Predictions of a model fitted to DFT for real and hypothetical materials (not calculations)

When the Tl(0001)–ThO2(111) interface is calculated with ML-r2SCAN+rVV10 (remark: this method failed a lab check), the W_sep is 0.49 J/m^2.
When Fe migration by the vacancy mechanism in CrFe4SnPdRh2 (space group F-43m) (path: the easiest) is calculated with ML-r2SCAN on a learned potential's paths, the activation barrier for hopping is 0.95 eV.
When Ga3Co8As3O19 (space group Pm) is calculated with ML-HSE06+D3, the estimated E_gap is 2.90 eV.
We ran ML-r2SCAN meta-GGA on a (001) slab of As3LiO12Ti2 (space group P-1) (from the bulk band edges) and found that its ionisation energy is 8.18 eV.
We ran ML-r2SCAN meta-GGA on Cu3Mo (space group Pm-3m) (remark: without LO-TO splitting) and found that its highest phonon wavenumber at q = 0 (without LO–TO splitting) is 251 cm⁻¹.
We ran ML-r2SCAN with HSE06 band edges on PdSi on top of 6H-SiC(000-1) (remark: this method failed a lab check) and found that its electron barrier height is 1.49 eV.
We ran ML-HSE06 hybrid DFT on NiLaNb2O3N3 (space group P1) and found that its εs is 47.6.
We ran an ML model of a dielectric-dependent hybrid with spin–orbit coupling on LaScxIn1−xO3 (x = 0.75)/Sr0.5Pb0.5Hf0.25Ti0.75O3, strained to GdLuO3 (001) (remark: this method failed a lab check) and found that its hole barrier from LaSc0.75In0.25O3 into Sr0.5Pb0.5Hf0.25Ti0.75O3 is -0.81 eV.
When the point defect N_O in Ca2Ge2Hf3O15Pb3 (space group C2/m) is calculated with ML-HSE06 hybrid DFT (remark: further charges may be stable), the (0/1−) acceptor level above the valence band is 0.97 eV.
We ran ML-r2SCAN meta-GGA on TaOsAlGe (space group P4/nmm) and found that its estimated E_gap is 0.00 eV.
When ordered CuAlTe1.5Se0.5 (space group C2) is calculated with ML-r2SCAN+rVV10, the estimated E_gap is 1.46 eV.
When Zn2In6Si2AsP9 (space group C2) (temperature: 300) is calculated with ML-r2SCAN+rVV10, the κL (avg., isotopically pure, 300 K, r2SCAN-BTE) is 19.4 W/mK.
When Pt5Zn4Zr (space group P4/mmm) is calculated with ML-r2SCAN meta-GGA, the ΔEf is -0.74 eV per atom.
We ran ML-r2SCAN meta-GGA on the a-Al2O3/Zr3W interface (remark: a learned potential made the glass) and found that its work of separation with slabs frozen at the interface geometry is 3.58 J/m^2.
We ran ML-r2SCAN meta-GGA on a neutral N vacancy in La7PN5 (space group Cmcm) (N-rich) and found that its E_form is 3.43 eV.
We ran ML-r2SCAN+rVV10 on MnPo3Th (space group Cmcm) and found that its ΔEf is -0.77 eV per atom.
When I-4 Zr3Te(100) on R-3m CaGa2As2(11-20) is calculated with ML-r2SCAN+rVV10 (remark: this method failed a lab check), the W_sep is 2.13 J/m^2.
We ran ML-r2SCAN+rVV10 on the Ag(001)–LiNbO3(11−20) interface (remark: this method failed a lab check) and found that its W_sep is 0.65 J/m^2.
When ordered Mg0.5Cd0.5S (space group P321) is calculated with ML-r2SCAN+rVV10, the estimated E_gap is 2.43 eV.
When CuPd(110) on KTaO3(110) (cubic perovskite structure) is calculated with ML-r2SCAN+rVV10 with HSE06 band edges, the electron barrier height is -0.05 eV.
When Ag15F44Th7Tl (space group I-4m2) is calculated with ML-r2SCAN meta-GGA, the CBM effective mass is 0.92 m₀.
We ran ML-HSE06 hybrid DFT on AgS2Sc (space group P-421m) and found that its estimated E_gap is 1.82 eV.
When a-Si0.69Pb0.24Al0.07Ox is calculated with ML-r2SCAN+rVV10 (remark: a learned potential made the glass), the formation energy is -2.70 eV per atom.
When amorphous Si78Sr16Ti6 oxide is calculated with ML-HSE06 hybrid DFT (remark: a learned potential made the glass), the estimated gap with tail states is 4.74 eV.